{"formula": "trigonal Y3Be9V4Ga3", "sg": "P-3m1, trigonal", "xc": "ML-DFT (r2SCAN)", "root-mean-square Fermi velocity [×10⁵ m/s]": 2.47}
{"formula": "monoclinic Sr9Mg51Ag14", "sg": "C2/m, monoclinic", "xc": "ML-DFT (r2SCAN)", "root-mean-square Fermi velocity [×10⁵ m/s]": 5.01}
{"formula": "monoclinic Ag6S5", "sg": "C2/m, monoclinic", "xc": "ML-r2SCAN+rVV10", "root-mean-square Fermi velocity [×10⁵ m/s]": 3.81}
{"formula": "hexagonal Ca2Pd4Ge5", "sg": "P-6m2, hexagonal", "xc": "ML-DFT (r2SCAN)", "root-mean-square Fermi velocity [×10⁵ m/s]": 5.70}
{"formula": "orthorhombic LaCu8Pt4", "sg": "Pbam, orthorhombic", "xc": "ML-DFT (r2SCAN)", "root-mean-square Fermi velocity [×10⁵ m/s]": 5.44}
{"formula": "trigonal Sc5Rh4Ag", "sg": "P-31m, trigonal", "xc": "ML-DFT (r2SCAN)", "root-mean-square Fermi velocity [×10⁵ m/s]": 5.28}
{"formula": "triclinic Sr8In16Pd9Pt4Au2", "sg": "P1, triclinic", "xc": "ML-DFT (r2SCAN)", "root-mean-square Fermi velocity [×10⁵ m/s]": 5.22}
{"formula": "tetragonal CNi3I4", "sg": "P4/mmm, tetragonal", "xc": "ML-DFT (r2SCAN)", "root-mean-square Fermi velocity [×10⁵ m/s]": 2.86}